Estimated by a model fitted to DFT

compound  space group  system  functional  remark  result
cubic diamond (carbon)  -  complex of a substitutional aluminum impurity and a substitutional gallium impurity (AlC–GaC)  ML-predicted HSE06 hybrid DFT  shallow levels aren't counted  charge-state transition level (2-/-) referenced to the VBM 4.55 eV
alpha-alumina  -  complex of germanium replacing aluminum and the copper interstitial (Ge_{Al}–Cu_{i})  surrogate HSE06 hybrid DFT  -  E_bind for EF at the CBM (positive means attraction) 0.92 eV
wurtzite zinc oxide  -  complex of manganese replacing zinc and a native zinc interstitial (Mn_{Zn}–Zn_{i})  ML-estimated HSE06 hybrid DFT  -  E_bind for EF at midgap (positive means attraction) 0.72 eV
4H-silicon carbide  #186  complex of iodine replacing carbon and molybdenum replacing silicon (IC–MoSi)  estimated HSE06 hybrid DFT  -  E_bind for I_{C}× + Mo_{Si}′ → (I_{C}-Mo_{Si})′ (positive means attraction) 1.82 eV
sinoite (disilicon dinitride oxide)  -  complex of boron replacing silicon and tellurium replacing nitrogen (BSi–TeN)  ML-HSE06 hybrid DFT  shallow levels aren't counted  charge-state transition level (2+/3+) referenced to the VBM 0.12 eV
HZO  #7  complex of germanium replacing zirconium and potassium replacing zirconium (GeZr–KZr), ordered arrangement of the alloy atoms  surrogate HSE06 hybrid DFT  -  E_bind for Ge_{Zr}′′ + K_{Zr}′′′ → (Ge_{Zr}-K_{Zr})′′′′′ (positive means attraction) -0.42 eV
rock-salt magnesium oxide  -  complex of lanthanum replacing magnesium and the carbon interstitial (La_{Mg}–C_{i})  ML-HSE06 hybrid DFT  shallow levels aren't counted  charge-state transition level (-/0) under the CBM 1.78 eV
C-type yttrium oxide  -  complex of lutetium replacing yttrium and a vacancy on the oxygen sublattice (LuY–VO)  ML-estimated HSE06 hybrid DFT  shallow levels aren't counted  charge-state transition level (+/2+) referenced to the VBM 3.12 eV